{"compound": "Ta₂ScSr₃O₉", "space_group": "P3̄m1", "method": "ML-DFT-r2SCAN", "plasma energy [eV]": 2.99}